Within ML-r2SCAN, Na14O14Rb2Sn3 [Immm] is found to have an estimated gap slope with log volume of -3.97 eV.
Within ML-r2SCAN+U, Ca2Al3O8 [P-1] is found to have an estimated gap slope with log volume of -0.06 eV.
Within ML-r2SCAN+rVV10, Al7GaSb8 [R-3] is found to have an estimated gap slope with log volume of -1.12 eV.
Within ML-r2SCAN, Ca2F6OTi [Cc] is found to have an estimated gap slope with log volume of -0.92 eV.
Within ML-r2SCAN, Mg4SbPO [I4mm] is found to have an estimated gap slope with log volume of -0.51 eV.
Ca2Ge2PSb3 [C2] was studied in ML-r2SCAN+rVV10, where its estimated gap slope with log volume equals 1.37 eV.
AgCdGaTe3 [Cm] was studied in ML-r2SCAN, where its estimated gap slope with log volume equals -3.00 eV.
CCsNaO3Pb [P-6m2] was studied in ML-r2SCAN, where its estimated gap slope with log volume equals 0.14 eV.
NaTlHPO3 [C2] was studied in ML-r2SCAN+rVV10, where its estimated gap slope with log volume equals 0.93 eV.
Within ML-r2SCAN, O16S3Te2Y4 [I4/m] is found to have an estimated gap slope with log volume of -0.45 eV.
FeLi2O4Zr [Pmn21] was studied in ML-r2SCAN+U, where its estimated gap slope with log volume equals 1.47 eV.
Within ML-r2SCAN, In2GeTe [I-42d] is found to have an estimated gap slope with log volume of -5.54 eV.
MgMn2MoO6 [Ibca] was studied in ML-r2SCAN+U+rVV10, where its estimated gap slope with log volume equals 4.28 eV.
Within ML-r2SCAN, AlCr2FO7 [P2/c] is found to have an estimated gap slope with log volume of -0.10 eV.
PbTeO3 [P41] was studied in ML-r2SCAN, where its estimated gap slope with log volume equals 1.42 eV.
K3Cd2Cl7 [I4/mmm] was studied in ML-r2SCAN+rVV10, where its estimated gap slope with log volume equals -1.68 eV.
Within ML-r2SCAN+U, Al3H3O8V [P21/m] is found to have an estimated gap slope with log volume of 0.94 eV.
AsLi3 [P63/mmc] was studied in ML-r2SCAN, where its estimated gap slope with log volume equals 1.33 eV.
Within ML-r2SCAN+rVV10, Sn(C2H4)3(CO3)2 [P-3c1] is found to have an estimated gap slope with log volume of 1.99 eV.
Within ML-r2SCAN+rVV10, La3Se6Tl [R3m] is found to have an estimated gap slope with log volume of -0.03 eV.
Within ML-r2SCAN, AsOsSe [P213] is found to have an estimated gap slope with log volume of -0.41 eV.
Ba2F6OSr [Cc] was studied in ML-r2SCAN+U, where its estimated gap slope with log volume equals -0.06 eV.
Within ML-r2SCAN, CrRbSe2 [R-3m] is found to have an estimated gap slope with log volume of -0.95 eV.
Within ML-r2SCAN, SrCo2Te2MoO11 [P1] is found to have an estimated gap slope with log volume of 2.70 eV.